Properties predicted by machine learning for materials that may not exist:

- Ca2ZnTe3 (Cmc21): ML-r²SCAN+rVV10, quasi-harmonic to first order average linear CTE at 300 K (r2SCAN) 8 10⁻⁶/K
- LuRh(BO3)2 (#148): ML-r²SCAN, quasi-harmonic to first order average linear CTE at 300 K (r2SCAN) 4 10⁻⁶/K
- dichromium nitride (#162): ML-r²SCAN direction-averaged coefficient of linear thermal expansion (CLTE) at 300 K 9 10⁻⁶/K
- Mg2ZrSiO6 (P4/mbm): ML-r²SCAN direction-averaged coefficient of linear thermal expansion (CLTE) at 300 K 8 10⁻⁶/K
- Cu8Ge3 (R-3c): ML-r²SCAN direction-averaged coefficient of linear thermal expansion (CLTE) at 300 K 20 10⁻⁶/K
- Ca5In2Sb6 (#55): ML-r²SCAN+rVV10, quasi-harmonic to first order average linear CTE at 300 K (r2SCAN) 14 10⁻⁶/K
- magnesium pyrophosphate (#19): ML-r²SCAN direction-averaged coefficient of linear thermal expansion (CLTE) at 300 K 8 10⁻⁶/K
- SrY2O6 (Cmc21): ML-r²SCAN direction-averaged coefficient of linear thermal expansion (CLTE) at 300 K 10 10⁻⁶/K
- Sc2InGa21O24 (#8): ML-r²SCAN direction-averaged coefficient of linear thermal expansion (CLTE) at 300 K 5 10⁻⁶/K
- Ga7Nb8BO32 (#8): ML-r²SCAN direction-averaged coefficient of linear thermal expansion (CLTE) at 300 K 4 10⁻⁶/K
- vanadium trialuminide (#221): ML-r²SCAN direction-averaged coefficient of linear thermal expansion (CLTE) at 300 K 11 10⁻⁶/K
- Y9MgPdS (C2/m): ML-r²SCAN, quasi-harmonic to first order average linear CTE at 300 K (r2SCAN) 11 10⁻⁶/K